Rough figures, taken from calculations and perturbed at random

monoclinic ZrO2, substitutional F on the O site with a vacant O site as its nearest neighbour by approximate HSE06 => (+3/+2) level measured from the valence band maximum 3.29 eV
α-Al2O3, complex of Mg on the Al site and substitutional Zr on the Al sublattice by approximate HSE06 => -1/-2 transition level relative to the CBM (downward) 0.76 eV